These calculated values have been blurred a little, so none is exact.

With exchange and correlation described by approximate DFT-r2SCAN, the migration barrier for 3D diffusion for Ga migration by the interstitial mechanism in Sc2O3 (Ia-3, bixbyite, charge +3) is 1.29 eV.
Going by approximate DFT-HSE06, the migration barrier in the (0 0 1) plane for diffusion of interstitial Sn in BN (P63/mmc, hexagonal, hexagonal, net charge 0, unpaired electrons: 2) should be 0.37 eV.
System: Ti migration by the interstitial mechanism in CaF2 (Fm-3m, fluorite-type, charge +2, unpaired electrons: 2); functional: approximate DFT-r2SCAN; migration barrier for 3D diffusion: 2.93 eV.
Next is In-vacancy-assisted migration of In-site Ge in InP (F-43m, cubic, zinc-blende, doubly negative), where approximate DFT-r2SCAN puts the migration barrier for 3D diffusion at about 2.6 eV.
The approximate DFT-r2SCAN value of the ΔE_m ([0 1 0] direction) for Ta migration by the interstitial mechanism in InGaZnO4 (P2/m, ordered crystalline, charge +5) (remark: The r2SCAN search in the smaller supercell gave a path whose top lies 0.4 eV above this path's highest saddle in that same cell; In r2SCAN a form with the displaced host atom further from the guest, or the host further rearranged, lies up to 1.2 eV below the lowest compact form) is about 1.87 eV.
In the approximate DFT-HSE06 description of Be-vacancy-assisted migration of Be-site Ni in BeO (P63mc, hexagonal, wurtzite, doubly negative, unpaired electrons: 2), the migration barrier in the (0 0 1) plane is about 1.71 eV.
Going by approximate DFT-r2SCAN, the migration barrier for 3D diffusion for Ga-vacancy-assisted migration of Ga-site Sn in GaSb (F-43m, cubic, zinc-blende, doubly negative) should be 1.6 eV.
In the case of diffusion of interstitial Sn in Al2O3 (C2/m, monoclinic, θ-phase, net charge 0), the ΔE_m ([0 1 0] direction) from approximate DFT-HSE06 is about 0.7 eV.
